1. Fm-3m KBr(100) on Fm-3m SrO(100): ML-r2SCAN+rVV10 (remark: this method failed a lab check) work of separation per unit area 0.29 J m⁻²